| Crystal | Space group | System | Functional | Remark | E_vac − E_VBM [eV] |
|---|---|---|---|---|---|
| Tl3ErSe3 | P2_1/m, #11 | (011) slab, from the bulk band edges | ML-HSE06 | 4f levels left out | 4.50 |
| Ca3Cd2As2Se2 | R-3m | (11-26) surface, from the bulk band edges | ML-HSE06 | - | 4.11 |
| BaHfV2O8 | P-3m1, #164 | (0001) slab, from the bulk band edges | ML-r2SCAN | - | 5.83 |
| YGaAlN3 | Cc | (22-1) surface, from the bulk band edges | ML-HSE06 | - | 5.16 |
| SrYAgS3 | Cmcm, #63 | (001) slab, from the bulk band edges | ML-HSE06 | - | 5.54 |
| CuMoO4 | Cmcm, #63 | (010) slab, from the bulk band edges | ML-r2SCAN | - | 8.03 |
| Ba2PtIrO6 | C2/m, #12 | (110) slab, from the bulk band edges | ML-r2SCAN | - | 3.41 |
| K3W2Cl9 | P6_3/mmc, #194 | (10-10) slab, from the bulk band edges | ML-r2SCAN+U+rVV10 | - | 5.54 |